Estimated by a model fitted to DFT

Q: What does ML-predicted HSE06 give for C at a site normally held by N adjacent to the C_N substitutional defect in β-Si3N4 (remark: shallow levels aren't counted)?
A: The +1/0 thermodynamic level (from VBM) is 1 eV.

Task: estimate the ML-estimated HSE06 result for gallium on the arsenic site next to a rhenium atom occupying a gallium site in zinc-blende GaAs (remark: shallow levels aren't counted).
Answer: -1/-2 level, VBM-referenced 1.21 eV

Q: What does estimated HSE06 give for Mn at an interstitial site in the first coordination shell of one N atom in place of a host O atom in orthorhombic Si2N2O (remark: shallow levels aren't counted)?
A: The +1/0 level, VBM-referenced is 2.85 eV.

Task: estimate the ML-estimated HSE06 result for the P_C-Se_C complex in 4H-SiC (P63mc) (remark: shallow levels aren't counted).
Answer: +2/+1 charge-state transition energy above the VBM 2.17 eV